Estimated by a model fitted to DFT

With ML-predicted r2SCAN+rVV10, we obtain for an AgInS2 (101)/Sb2TeSe2 (0001) stack a W_sep of 0.29 J m-2.
With ML-predicted r2SCAN+rVV10, we obtain for a body-centered cubic W (110)/Sc3InN (110) stack a W_sep of 2.77 J m-2.
With ML-predicted r2SCAN+rVV10, we obtain for Cu3Au(111) on TaN-ended Ta2N(11−21) (ε-Fe2N structure) (remark: this method has passed no lab check, and failed one on pairs that react) a W_sep of 3.21 J m-2.
With ML-predicted r2SCAN+rVV10, we obtain for a CdCN2 (01-12)/t-ZrO2 (001) stack a W_sep of 1.1 J m-2.